{"formula": "sodium niobium oxide", "sg": "P4mm, no. 99", "xc": "ML-r²SCAN shifted to the HSE06 gap", "refractive index at long wavelengths": 2.02}
{"formula": "Ba₂AsBr", "sg": "R3̄m, no. 166", "xc": "ML-r²SCAN+rVV10", "formation energy with spin-orbit coupling [eV/atom]": -1.89}
{"formula": "Ca₂Pr₂AlFe₂Ge₇", "sg": "Pmm2, no. 25", "xc": "ML-r2SCAN meta-GGA", "interband ε2 (2 eV)": 18.7}
{"formula": "Li₃O(NO₂)", "sg": "I4cm, no. 108", "xc": "ML-r2SCAN meta-GGA", "electron mass (along c) [m_e]": 12.9}